{"compound": "Br12Cu3NaRe2", "space_group": "P-3, No. 147", "method": "ML-r2SCAN+rVV10", "mean lattice thermal conductivity with one isotope of each element at 300 K by the Boltzmann equation in r2SCAN [W/(m K)]": 0.41}
{"compound": "CaNbO5Tl", "space_group": "Cm, No. 8", "system": "temperature: 300", "method": "ML-r²SCAN", "mean lattice thermal conductivity with one isotope of each element at 300 K by the Boltzmann equation in r2SCAN [W/(m K)]": 2.18}
{"compound": "BiIn3MgO8", "space_group": "I4/mmm, No. 139", "method": "ML-r²SCAN", "mean lattice thermal conductivity with one isotope of each element at 300 K by the Boltzmann equation in r2SCAN [W/(m K)]": 7.9}
{"compound": "ordered CdSe0.5S1.5", "space_group": "P3m1, No. 156", "method": "ML-r2SCAN+rVV10", "mean lattice thermal conductivity with one isotope of each element at 300 K by the Boltzmann equation in r2SCAN [W/(m K)]": 1.99}